TlIn3Ge4Se3S9 (space group C2/c) by ML-r2SCAN+rVV10 -> mean linear thermal expansion at 300 K 13.3 ppm/K
MnC2 (space group P6/mmm) by ML-r2SCAN, quasi-harmonic to first order -> mean linear thermal expansion at 300 K by r2SCAN 8.8 10⁻⁶/K
YIn7Cu2Pb14 (space group I4/mcm) by ML-r2SCAN, quasi-harmonic to first order -> mean linear thermal expansion at 300 K by r2SCAN 22.4 10⁻⁶/K
AcLaTi2N2 (space group P4mm) by ML-r2SCAN, quasi-harmonic to first order -> mean linear thermal expansion at 300 K by r2SCAN 7.5 10⁻⁶/K
Mg2ZnO3 (space group Immm) by ML-r2SCAN -> mean linear thermal expansion at 300 K 11.3 ppm/K
Sr4Sb6O19 (space group P-3m1) by ML-r2SCAN, quasi-harmonic to first order -> mean linear thermal expansion at 300 K by r2SCAN 5.2 10⁻⁶/K
Bi4O5 (space group I4/m) by ML-r2SCAN+U -> mean linear thermal expansion at 300 K 13.7 ppm/K
CsNa4Ca4V4O16F (space group I-4) by ML-r2SCAN, quasi-harmonic to first order -> mean linear thermal expansion at 300 K by r2SCAN 17.1 10⁻⁶/K
Ag4GeTe2O3 (space group P-1) by ML-r2SCAN, quasi-harmonic to first order -> mean linear thermal expansion at 300 K by r2SCAN 15.7 10⁻⁶/K
ZnSnAsP (space group I212121) by ML-r2SCAN, quasi-harmonic to first order -> mean linear thermal expansion at 300 K by r2SCAN 6.5 10⁻⁶/K
Pd4Al3Ge (space group R3) by ML-r2SCAN, quasi-harmonic to first order -> mean linear thermal expansion at 300 K by r2SCAN 12.2 10⁻⁶/K
RuGa2O5 (space group C2/m) by ML-r2SCAN, quasi-harmonic to first order -> mean linear thermal expansion at 300 K by r2SCAN 4.2 10⁻⁶/K